Surrogate-model predictions

ML-HSE06 gives Ca on the Be site paired with S substituting for O in wurtzite BeO a neutral complex dissociation energy of 0.33 eV. estimated HSE06 gives Se at a site normally held by O and the Ta_Hf substitutional defect on neighbouring sites in baddeleyite-type HfO2 a binding energy (positive if they attract) (Se_O(+2) + Ta_Hf(+1) → Se_O–Ta_Hf(+3)) of -0.33 eV. ML-HSE06 predicts that substitutional iron on the aluminum sublattice next to oxygen at a nitrogen site in wurtzite AlN (remark: shallow levels aren't counted) has a 0/-2 thermodynamic level (from VBM) of 5.42 eV. ML-estimated r2SCAN gives Ru migration by the interstitial mechanism in GaN [P63mc] (wurtzite, charge +4) a hopping barrier for long-range diffusion of 2.14 eV. ML-estimated HSE06 predicts that W on Ga's site next to interstitial H in zinc-blende GaP has a binding energy (positive if they attract) (W_Ga(0) + H_i(-1) → W_Ga–H_i(-1)) of 0.79 eV. ML-HSE06 gives the Be-on-Si substitution as a nearest neighbour of the O_i defect in silicon (remark: shallow levels aren't counted) a transition level above valence band (0/-1) of 0.19 eV. ML-predicted r2SCAN gives H(Zr) diffusing via V(Zr) in ZrN [Fm-3m] (rock-salt) a migration barrier of 2.54 eV. surrogate HSE06 predicts that Ti on Zr's site next to interstitial Zr in monoclinic ZrO2 [P21/c] (remark: shallow levels aren't counted) has a (+2/+1) level measured from the valence band maximum of 3.67 eV.